# A fitted model's guesses for possibly hypothetical materials

Calculations on Rb5Sr3Co2B25O45 in No. 2 with ML-DFT (r2SCAN) yield an E_form of -2.6 eV per atom.
Calculations on Ba2FeNbO6 in No. 225 with ML-DFT (r2SCAN) (remark: without LO-TO splitting) yield a highest phonon wavenumber at q = 0 (without LO–TO splitting) of 770 cm⁻¹.
Calculations on CsCa4Nb5WO20 in No. 9 with ML-DFT (r2SCAN) yield a bulk modulus of 77 GPa.
Calculations on the Ca2HfSnS6 (110) surface in No. 225 (from the bulk band edges) with ML-hybrid DFT (HSE06) yield an ionisation energy of 6.6 eV.
Calculations on Sr4Ca2CrTeO12 in No. 2 (temp. 300 K) with ML-r2SCAN+U yield an isotopically pure lattice thermal conductivity of 1.6 W m-1 K-1.
With ML-r2SCAN+rVV10 with HSE06 band edges, we obtain for a film of hexagonal TaSi2(0001) on trigonal Si3N4(10-10) (remark: this method failed a lab check) an n-type barrier height of 3.9 eV.
With ML-DFT (r2SCAN), we obtain for the Ga8Ti2O15 (10-1) surface in No. 12 a γ_surf of 0.9 J m⁻².
Calculations on a film of hexagonal Ti2AlC(0001) on cubic GaAs(111)B with ML-r2SCAN+rVV10 with HSE06 band edges (remark: this method failed a lab check) yield an n-type barrier height of 0.7 eV.
With ML-r2SCAN+rVV10 with HSE06 band edges, we obtain for the rhombohedral Ca2AsI(10-14)/orthorhombic YScO3(001) heterojunction an Ev(Ca2AsI) - Ev(YScO3) of 2.3 eV.
Calculations on K3Tl3MnCl8 in No. 166 with ML-r2SCAN+U+rVV10 yield an E_form of -1.7 eV per atom.
Calculations on K6SbP3 in P21/m with ML-r2SCAN+rVV10 yield a conduction-band effective mass of 0.7 m₀.
With ML-r2SCAN+rVV10 with HSE06 band edges, we obtain for the tetragonal BiOI(001)/tetragonal Ca4As2O(001) heterojunction an Ev(BiOI) - Ev(Ca4As2O) of -2.3 eV.
With ML-r2SCAN+U, we obtain for Cr(OH)Cl2 in No. 15 a shear modulus of 16 GPa.
With ML-DFT (r2SCAN), we obtain for a neutral missing Zn atom (VZn) in Zn2Zr5N3 in No. 166 (Zn-rich conditions) an E_form of 2.2 eV.
Calculations on the Ba2SmInS5 (120) surface in No. 53 (from the bulk band edges) with ML-r2SCAN+rVV10 (remark: 4f levels left out) yield an ionisation energy of 5.2 eV.
Calculations on MgLa2Ni3PdAs4 in Pm with ML-DFT (r2SCAN) (remark: without LO-TO splitting) yield a highest phonon wavenumber at q = 0 (without LO–TO splitting) of 275 cm⁻¹.
Calculations on a substitutional Rh impurity at the Cd site (RhCd) in CdPdTeO6 in No. 163 (in the growth environment that most promotes this defect) with ML-r2SCAN+rVV10 with HSE06 band edges (remark: further charges may be stable) yield a formation energy (EF = Eg/2) of 0.6 eV.
With ML-r2SCAN+D3, we obtain for melt-quenched amorphous Te54As22Si12Se12 (remark: a learned potential made the glass) a formation energy per atom (ΔEf) of 0.0 eV per atom.
With ML-r2SCAN+rVV10, we obtain for orthorhombic GeS(001) covered by tetragonal CuGaS2(101), lattice match 3 (remark: this method failed a lab check) a work of separation of 0.5 J m⁻².
Calculations on F on O's site in Cu4(SO4)Te in P213 with ML-r2SCAN with HSE06 band edges (remark: further charges may be stable) yield a (+1/0) charge transition level above the VBM of 1.0 eV.
Calculations on cubic GaN(110) covered by SnSe(010) (Cmcm) with ML-r2SCAN+rVV10 (remark: this method failed a lab check) yield a work of separation of 0.9 J m⁻².
Calculations on BaO-terminated BaZrO3(001) covered by Sb(0001) with ML-r2SCAN+rVV10 with HSE06 band edges yield an n-type barrier height of 3.1 eV.
Calculations on LuCdAsS in No. 14 with ML-DD-r2SCANH with spin-orbit coupling yield an estimated energy gap of 1.4 eV.
With ML-hybrid DFT (HSE06), we obtain for Sc3GaF3 in No. 58 an E_form of -2.5 eV per atom.
Calculations on Hf3Re2Ag in No. 123 with ML-DFT (r2SCAN) yield a bulk modulus of 169 GPa.
With ML-r2SCAN+U, we obtain for CoRh2O4 in No. 62 a shear modulus of 70 GPa.
Calculations on the In0.1875Al0.6875Ga0.125N–InxGa1−xN (x = 0.1875) heterointerface, coherently strained to (10−10)-oriented ZnO with ML-HSE06 + spin-orbit coupling (remark: this method failed a lab check) yield an Ec(In0.1875Ga0.8125N) - Ec(In0.1875Al0.6875Ga0.125N) of -0.6 eV.
With an ML model of a dielectric-dependent hybrid + spin-orbit coupling, we obtain for the BaTiO3–Y0.5Bi0.5Sc0.25Lu0.75O3 heterointerface, coherently strained to (001)-oriented BaTiO3 (remark: this method failed a lab check) an Ev(BaTiO3) - Ev(Y0.5Bi0.5Sc0.25Lu0.75O3) of -0.9 eV.
Calculations on amorphous HfO2 with a crystalline NbWC2 overlayer with ML-DFT (r2SCAN) (remark: a learned potential made the glass) yield an unrelaxed W_sep of 1.6 J m⁻².
Calculations on Si5H11O6P in P-1 with ML-r2SCAN+rVV10 yield a conduction-band effective mass of 1.9 m₀.
With ML-r2SCAN+U and HSE06, we obtain for Cs2BaPu2O7 in No. 139 a high-frequency dielectric constant of 4.1.
With ML-r2SCAN+rVV10 with HSE06 band edges, we obtain for a substitutional Sb impurity at the Al site (SbAl) in AlCrS3 in No. 62 (remark: further charges may be stable) a (0/-1) charge transition level above the VBM of 2.4 eV.